formula  space group  system  functional  vacuum work function [eV]
CaPdGe2  Cmcm  (010) face  ML-r2SCAN meta-GGA  3.6